Surrogate-model predictions

With ML-r²SCAN+rVV10, we obtain for the MnIr(112)/Bi$_4$Se$_3$(0001) interface an interface separation energy of 1.84 J/m2.

With ML-r²SCAN+rVV10, we obtain for the SrSn(010)/K$_2$PdCl$_4$(100) interface (remark: this method failed a lab check: work of separation) an interface separation energy of 0.86 J/m2.

With ML-r²SCAN+rVV10, we obtain for the wurtzite CuI(10-10)/cubic SrZrO$_3$(100) interface an interface separation energy of 0.62 J/m2.

Calculations on the Pm(0001)/PrPt$_2$(110) interface with ML-r²SCAN+rVV10 yield an interface separation energy of 3.18 J/m2.

Calculations on the Nb$_3$B$_4$(001)/LaScO$_3$(001) interface with ML-r²SCAN+rVV10 (remark: this method failed a lab check: work of separation) yield an interface separation energy of 2.44 J/m2.

With ML-r²SCAN+rVV10, we obtain for the ErAs(100)/BaO(100) interface (remark: this method failed a lab check: work of separation) an interface separation energy of 1.06 J/m2.

With ML-r²SCAN+rVV10, we obtain for Sr(001)/LaOCl(001) (remark: this method failed a lab check: a work of adhesion's change between two substrates) a work of interfacial separation per unit area of 0.36 J/m2.

Calculations on Al3Sc(111) on TaN-ended TaN(11−21) (ε-TaN structure) with ML-r²SCAN+rVV10 (remark: this method has passed no lab check, and failed one on pairs that react) yield a work of interfacial separation per unit area of 2.4 J/m2.

With ML-r²SCAN+rVV10, we obtain for I-43m Pd16S7(110) on Fm-3m Co(100) an interface separation energy of 3.25 J/m2.

With ML-r²SCAN+rVV10, we obtain for I4/m XeIF7(001) on Fm-3m Rb2PbCl6(100) an interface separation energy of 0.17 J/m2.

Calculations on Pm-3m BaMoO3(111) on P4/mmm MnGa(001) with ML-r²SCAN+rVV10 yield an interface separation energy of 2.52 J/m2.

With ML-r²SCAN+rVV10, we obtain for the ZnIn$_2$Se$_4$(001)/RuS$_2$(100) interface an interface separation energy of 1.17 J/m2.